# Values estimated by a neural network for materials that may not exist (not calculations)

Task: estimate the ML-r2SCAN+rVV10 result for Ce(001) on N-ended Ta2N(11−21) (ε-Fe2N structure) (remark: this method failed a lab check).
Answer: work of separation 2.99 J/m²

Task: estimate the ML-r2SCAN+rVV10 result for a-Te₁₄.₇Zr₁₀.₅Bi₉.₈O₆₅ (remark: a learned potential made the glass).
Answer: density 6.15 g/cm³

Q: What does ML-DFT (r2SCAN) give for the (110) face of Sc₁₂ZnAl₃ (space group No. 123)?
A: The surface energy is 1.38 J/m².

Task: estimate the ML-DFT (r2SCAN) result for GaRhNiPt (space group No. 47).
Answer: shear modulus 92 GPa